At the ML-r2SCAN level, La2IrCuMg4 in Amm2 shows an ε_2 at 633 nm of 21.
At the ML-r2SCAN level, ZrGa3Ni8SnAu3 in P-3 shows a maximum plasma frequency of 4.2 eV.